Estimates from a network trained on simulations for known or invented materials.

When Na18Po2Se12Te (space group P6_3mc) is calculated with ML-DFT (r2SCAN), the predicted minimum direct energy gap is 1.71 eV. When Ba2Pd4Sr3 (space group C2/m) is calculated with ML-DFT (r2SCAN), the intensity reflection coefficient at 450 nm is 39.9 %. We ran ML-DFT (r2SCAN) on Cu5Se4 (space group I4/m) and found that its ρ0 × λ is 16.3 ×10⁻¹⁶ Ω m². When AuIn3Zn (space group Cmcm) is calculated with ML-DFT (r2SCAN), the lowest plasma frequency ωp is 5.95 eV.